F-43m AlSb(110)/I4/mcm BaTe2(112); ML-r2SCAN+rVV10 with HSE06 band edges; valence band offset (film relative to the substrate): 0.00 eV
P4/nmm LiOH(001)/P-3m1 SnSe2(0001); ML-r2SCAN+rVV10 with HSE06 band edges; valence band offset (film relative to the substrate): -0.10 eV
Pnma YScO3(001)/I-42d CdSnAs2(100); ML-r2SCAN+rVV10 with HSE06 band edges; valence band offset (film relative to the substrate): -2.70 eV
Fm-3m CdF2(110)/Pm-3m LaAlO3(110); ML-r2SCAN+rVV10 with HSE06 band edges; valence band offset (film relative to the substrate): -3.08 eV
I4/mmm La2O2Te(101)/I4/mmm Ba2ZnN2(110); ML-r2SCAN+rVV10 with HSE06 band edges; valence band offset (film relative to the substrate): 0.10 eV
P-4m2 InGaSb2(100) [zincblende (110)]/R3m KBrO3(11-20); ML-r2SCAN+rVV10 with HSE06 band edges; valence band offset (film relative to the substrate): 3.55 eV
F-43m SiC(110)/P63/mmc WSe2(0001); ML-r2SCAN+rVV10 with HSE06 band edges; valence band offset (film relative to the substrate): -1.26 eV
Fm-3m RbF(100)/Pbam PbZrO3(001); ML-r2SCAN+rVV10 with HSE06 band edges; valence band offset (film relative to the substrate): -3.42 eV
P-3m1 Ge2Sb2Te5(0001) on C2/c Ta2O5(100); ML-r2SCAN+rVV10 with HSE06 band edges; valence band offset (film relative to the substrate): 4.00 eV
F-43m ZnTe(110)/P21/c LaTaO4(100); ML-r2SCAN+rVV10 with HSE06 band edges; valence band offset (film relative to the substrate): 3.00 eV
Pnma LaCrO3(110)/Fm-3m SrSe(100); ML-r2SCAN+rVV10 with HSE06 band edges; valence band offset (film relative to the substrate): -1.26 eV
I-42d CdGeAs2(100)/Fd-3m Si(110); ML-r2SCAN+rVV10 with HSE06 band edges; valence band offset (film relative to the substrate): 0.20 eV